Values estimated by a neural network (not simulated directly):

La3CoInS7 (P63), (10-10) surface, from the bulk band edges | ML-r²SCAN | ionization potential (IP): 5.48 eV
CaAl2Ge2O8 (P-3), (10-11) facet, from the bulk band edges | ML-r²SCAN | ionization potential (IP): 8.10 eV
FeInW2O8 (P-3m1), (10-12) facet, from the bulk band edges | ML-HSE06 | ionization potential (IP): 7.26 eV
LiNbMoO6 (P-421m), (001) facet, from the bulk band edges | ML-HSE06 | ionization potential (IP): 7.73 eV
BaLiTeF (P4/nmm), (100) facet, from the bulk band edges | ML-HSE06 | ionization potential (IP): 4.68 eV
Sr4H16C8SN30 (Cmcm), (001) facet, from the bulk band edges | ML-r²SCAN | ionization potential (IP): 6.01 eV
FeSe2 (Pnnm), (001) surface, from the bulk band edges | ML-r²SCAN | ionization potential (IP): 4.95 eV
K3Mg2F7 (R-3), (10-11) surface, from the bulk band edges | ML-r2SCAN+U | ionization potential (IP): 7.63 eV
HgNiS2 (Pna21), (010) facet, from the bulk band edges | ML-HSE06 | ionization potential (IP): 6.33 eV
InGa2AlO6 (P63/mcm), (10-12) surface, from the bulk band edges | ML-r²SCAN | ionization potential (IP): 7.85 eV
SrGe(PS4)2 (C2/m), (11-1) surface, from the bulk band edges | ML-r²SCAN | ionization potential (IP): 6.30 eV
RaNi2S4 (P21/m), (010) facet, from the bulk band edges | ML-HSE06 | ionization potential (IP): 5.83 eV
cobalt metavanadate (C2/m), (001) facet, from the bulk band edges | ML-HSE06 | ionization potential (IP): 7.15 eV
LaBi12Sc11O36 (P1), (011) facet, from the bulk band edges | ML-r²SCAN | ionization potential (IP): 5.63 eV
Cs2KGdMn2Se5 (P3), (11-21) facet, from the bulk band edges | ML-HSE06 | ionization potential (IP): 4.79 eV
LaAgTe2 (P-421m), (100) facet, from the bulk band edges | ML-HSE06 | ionization potential (IP): 5.83 eV
Rb4CuSi2O7 (P-1), (1-21) facet, from the bulk band edges | ML-HSE06 | ionization potential (IP): 4.88 eV
MgCo2Be8Si (R3m), (0001) surface, from the bulk band edges | ML-HSE06 | ionization potential (IP): 4.48 eV
Bi4PbS7 (Cm), (010) surface, from the bulk band edges | ML-HSE06 | ionization potential (IP): 5.52 eV
KTaMoSe4 (Pmm2), (001) surface, from the bulk band edges | ML-r2SCAN+rVV10 | ionization potential (IP): 2.07 eV
NbSbO5 (P212121), (101) surface, from the bulk band edges | ML-HSE06 | ionization potential (IP): 9.00 eV
CuWF6 (P-1), (01-1) facet, from the bulk band edges | ML-r2SCAN+U | ionization potential (IP): 6.57 eV
NaLi2PO4 (Pmn21), (110) facet, from the bulk band edges | ML-HSE06 | ionization potential (IP): 6.62 eV
Rb2MoO2(BO3) (Cmcm), (151) facet, from the bulk band edges | ML-r2SCAN+U | ionization potential (IP): 3.95 eV
Ba3WO7 (P21/m), (12-1) surface, from the bulk band edges | ML-r2SCAN+U | ionization potential (IP): 4.93 eV
Sr3Bi3S5F5 (P-3), (20-21) facet, from the bulk band edges | ML-r²SCAN | ionization potential (IP): 5.10 eV
AgNbS3 (Pnma), (100) facet, from the bulk band edges | ML-r²SCAN | ionization potential (IP): 5.66 eV
AuAlS2 (P63/mmc), (10-10) facet, from the bulk band edges | ML-HSE06 | ionization potential (IP): 6.36 eV
C7H13NO2S2 (P21), (11-1) facet, from the bulk band edges | ML-r²SCAN | ionization potential (IP): 5.60 eV
Sr4GeSiS8 (Pmc21), (110) facet, from the bulk band edges | ML-r2SCAN+rVV10 | ionization potential (IP): 6.18 eV
Sr2Ag2SeSF2 (R3m), (10-17) surface, from the bulk band edges | ML-r2SCAN+rVV10 | ionization potential (IP): 4.49 eV
CaLaFeTaO6 (Pc), (010) surface, from the bulk band edges | ML-r²SCAN | ionization potential (IP): 4.34 eV